Output of a DFT surrogate (not simulated directly):

crystal	space group	case	method	remark	result
BaIrSn	P-62m	-	ML-DFT-r2SCAN	without LO-TO splitting	highest-frequency Γ mode without LO–TO splitting 174 cm⁻¹
amorphous SiO2/HfO2 with a mixed-oxide dipole layer (50% La, 50% Sm, 3.6×10¹⁴ cations/cm²)	-	-	ML-DFT-r2SCAN	a learned potential made the glass; this method failed a lab check; the HfO2 is largely crystalline	ΔV_th -0.580 V
a-Si0.6P0.4O2.2/InAs insulator-semiconductor interface	-	-	ML-r²SCAN with hybrid band edges	a learned potential made the glass; this method failed a lab check	electron tunneling barrier 5.11 eV
gallium-silicon-arsenic-selenium glass (22 at.% Ga, 4 at.% Si, 55 at.% As and 19 at.% Se)	-	-	ML-r²SCAN+D3	a learned potential made the glass	ΔE_f -0.24 eV per atom
Tb12MgZr2C6N6	C2/m	(2 0 -1) slab	ML-DFT-r2SCAN	-	vacuum work function 2.99 eV
C19H13Cl2NO2S	P-1	-	ML-DFT-HSE06	-	estimated E_gap 3.61 eV
Sr19.4Si15.6Mg7.2O57.8 glass	-	-	ML-DFT-r2SCAN	a learned potential made the glass	ΔE_f -3.14 eV per atom
SrPd2(111) on Ti3InN(100)	-	-	ML-r²SCAN+rVV10	this method failed a lab check	work of separation 2.23 J m-2
SrHfxTi1−xO3 (x = 0.25)/BaTiO3 interface on Sr0.5Pb0.5TiO3(001)	-	-	an ML model of a dielectric-dependent hybrid + SOC	this method failed a lab check	band offset CBM(BaTiO3) − CBM(SrHf0.25Ti0.75O3) -0.15 eV
LaPtGeSi2	I4mm	-	ML-DFT-r2SCAN	-	ħω_p 4.44 eV
CaPd2Ga2	I4/mmm	(101) surface	ML-RPBE	-	O adsorption energy (RPBE) -0.89 eV
EuMg2AsO6	R-3	(2-1-16) slab	ML-DFT-r2SCAN	-	ionization energy 5.86 eV
SrAu6Si2	P4/mmm	-	ML-DFT-r2SCAN	-	K_0 107 GPa
1L-SnSe/Al(111) interface	-	-	ML-r²SCAN+rVV10 with HSE06 band edges	this method failed a lab check	Schottky barrier to the conduction band 0.62 eV
Zr2Pd deposited on GaSb(110)	-	-	ML-r²SCAN with HSE06 band edges	this method failed a lab check	Schottky barrier to the conduction band 0.27 eV
RbNpF6	Cmme	-	ML-GW (G0W0@r²SCAN)	-	estimated E_gap 4.50 eV
LaTeSO	R-3m	-	ML-r²SCAN+rVV10	-	ΔE_f -2.19 eV per atom
MgHfF6	Fm-3m	(1 0 0) slab, from the bulk band edges	ML-DFT-r2SCAN	-	ionization energy 10.85 eV
SrVO3 deposited on 3C-SiC(001)	-	-	ML-r²SCAN with HSE06 band edges	this method failed a lab check	Schottky barrier to the conduction band 0.37 eV
Cs5OBrCl2	Immm	-	ML-DFT-r2SCAN	-	conduction-band effective mass 0.44 m0
amorphous SiO2–HfO2 dielectric stack incorporating a layer of Gd–Nd–O with cation fractions of 75% Gd and 25% Nd	-	-	ML-DFT-r2SCAN	a learned potential made the glass; this method failed a lab check; the HfO2 is largely crystalline	ΔV_th -0.485 V
MgMo6Cl14	R-3	(01-12) slab	ML-r²SCAN+rVV10	-	specific surface energy 0.26 J m-2
In2Ta3Se6	R32	-	ML-DFT-r2SCAN	-	ΔE_f -0.80 eV per atom
K2In2RuO6	C2/m	(1 1 -1) slab	ML-DFT-r2SCAN	-	specific surface energy 0.69 J m-2
crystalline Hf3MoN4 on amorphous HfO2 with 4.5 O/nm² between them	-	-	ML-DFT-r2SCAN	a learned potential made the glass	unrelaxed work of separation 5.38 J m-2
KAuPSeS2	C2/m	-	ML-r²SCAN+rVV10	-	K_0 21.1 GPa
K3SbSe4 (potassium tetraselenoantimonate)	I-43m	-	ML-DFT-HSE06	-	high-frequency dielectric constant ε_∞ 4.27
amorphous Co52Fe28Zr16Si4	-	-	ML-DFT-r2SCAN	a learned potential made the glass	energy of formation -0.05 eV per atom
Sr(111) coating on YVO4(110)	-	-	ML-r²SCAN+rVV10 with HSE06 band edges	-	Schottky barrier to the conduction band 0.22 eV
Ba4Ca2N3F3	C2221	F vacancy, in the growth that favours it most	ML-r²SCAN with HSE06 band edges	further charges may be stable	formation energy with the Fermi level at midgap 0.22 eV
MgOsH8	I-4	-	ML-r²SCAN and r²SCAN+rVV10	-	static dielectric constant ε_0 11.2
β-Al0.5In0.25Ga1.25O3/β-Al1.25In0.25Ga0.5O3 interface on β-Al0.5Ga1.5O3(001)	-	-	an ML model of a dielectric-dependent hybrid + SOC	this method failed a lab check	band offset CBM(β-Al1.25In0.25Ga0.5O3) − CBM(β-Al0.5In0.25Ga1.25O3) 0.48 eV